Estimates, from a fitted model

compound | ML-estimated thermal conductivity [W/(cm K)]
CdNi3I8 0.012
Ga4Se3 0.016
K2Mn2Cd4Si4O15 0.020
YbBe2Sb2 (P-3m1) 0.051
ZnSiSb2 0.13
TbYO3 0.031
Rb3S4Ta 0.009
SrPb(CO3)2 0.010
Ce3Er3Tl3CrS12 0.009
OsI2O 0.024
La1.6Ce0.4Te3 0.0075
Rb2Gd2CdTe5 0.0076
Zn11Ga4As4Br16 0.013
Cd0.95Mn0.05Se 0.042
NbZnGeSb 0.12
AlNa 0.13
Cr3GdPSb6 0.029
ZnGa2GeSe6 0.016
SiCdSb2 0.047
La2Y6Ge3SeO21 0.024
MnSiRuO6 0.10
Hg2Br2CN2 0.0075
Zn0.5Be0.5Se 0.09
K3In2I6Cl3 0.0041